Machine-learning estimates (not calculations):

## MgLi₂P₂O₇ [C2/c]
ML-r²SCAN results
remark: without LO-TO splitting
ω_max(Γ): 1198 cm-1

## amorphous Si44As28P9Te19
ML-r²SCAN+rVV10 results
remark: a learned potential made the glass
material density: 3.9 g/cc

## MoLi₃P₄ [P6₃/mmc]
ML-r²SCAN results
Drude plasma frequency calculated with r2SCAN: 3.3 eV

## K3Ta3Si2O13 [P-62m], at 300 K
ML-r²SCAN results
kL (no isotope scattering): 2.6 W/m-K